## K4La3NpS8 (R-3m)
ML-r2SCAN+rVV10 results
enthalpy of formation: -2.2 eV per atom

## Sr3In14Ni2Sn3Pd2 (P-1)
ML-DFT (r2SCAN) results
predicted energy band gap: 0.0 eV

## PtAuSn (I4/mmm), Au_Pt–Pt_Au double antisite, charge: 0
ML-DFT (r2SCAN) results
ΔE for site exchange of a nearby atom pair: 0.4 eV

## Ti3Ir on CdSe(0001)
ML-r2SCAN with HSE06 band edges results
remark: this method failed a lab check
barrier height Φ_Bn: -0.5 eV

## P63/mmc K3Sb(0001) on Pn-3m SiC2N4(111)
ML-r2SCAN+rVV10 with HSE06 band edges results
valence band step from SiC2N4 to K3Sb: 2.9 eV

## GaAl2BO6 (Pnma)
ML-DFT (r2SCAN) results
enthalpy of formation: -2.8 eV per atom

## TiFeIrPd6 (P6/mmm), (11-21) surface plane
ML-RPBE results
RPBE E_ad(CH3): 0.6 eV

## AlGaN2(000-1)–TaS2 interface
ML-r2SCAN with HSE06 band edges results
remark: this method failed a lab check
barrier height Φ_Bn: 2.2 eV

## Zn3BeS4 (P-43m), (110) surface plane
an ML model of the study of adsorption in HSE06+D4 (starting from r2SCAN's structures) results
ΔE_S* (HSE06+D4): 0.7 eV

## amorphous La87Hf13 oxide
ML-DFT (r2SCAN) results
remark: a learned potential made the glass
static relative permittivity ε_r: 26

## Ba3YRhO6 (I2_12_12_1), neutral yttrium vacancy, under yttrium-rich conditions
ML-DFT (r2SCAN) results
E_form: 8.9 eV

## OIrFeSn2 (R3m)
ML-DFT (r2SCAN) results
predicted energy band gap: 0.0 eV

## Ba2SnO4 (Pbam), neutral oxygen vacancy, under oxygen-rich conditions
ML-DFT (r2SCAN) results
E_form: 4.6 eV

## bcc Cr, Si as a dilute alloying solute
ML-DFT (r2SCAN) results
dissolution energy from the elemental solute: -0.5 eV

## Sc2AgIn (Fm-3m)
ML-r2SCAN+rVV10 results
incompressibility: 84 GPa

## SrGeP2 (C2/c)
ML-r2SCAN+rVV10 results
electron effective mass m*: 0.5 m0